Estimated by a model fitted to DFT

ML-r2SCAN+rVV10 predicts that ZrSiSe (001) (P4/nmm) grown on ScPt (110) (Pm-3m) has a work of separation (WoS) of 1.13 J m-2. ML-r2SCAN+rVV10 predicts that FeAl3Si2 (110) (Pbcn) grown on Sn (110) (I4_1/amd) has a work of separation (WoS) of 1.68 J m-2. ML-r2SCAN+rVV10 predicts that ZrO2 (100) (P4_2/nmc) grown on ZnS (110) (F-43m) has a work of separation (WoS) of 0.66 J m-2. ML-r2SCAN+rVV10 gives Cu (111) (Fm-3m) grown on SnSe2 (0001) (P-3m1) (remark: this method failed a lab check: work of separation) a work of separation (WoS) of 1.4 J m-2.